Estimated by a model fitted to DFT

compound, symmetry, system, method, result
HfO4Zr, "Pc, no. 7", "Al substitutional on Hf paired with a Li substitutional on Zr, ordered alloy", ML-HSE06, "pairing energy ((Al_Hf–Li_Zr)^0 from Al_Hf^0 + Li_Zr^0, positive = bound) 1.33 eV"
CSi, "P63mc, no. 186", "diffusion of the W_Si-Va_Si complex, 4H, q=+2", estimated HSE06, migration barrier 5.68 eV